According to ML-r²SCAN, triclinic ordered Ta0.75Nb0.25Ti2Sb (space group P1) has a shear modulus of 57 GPa.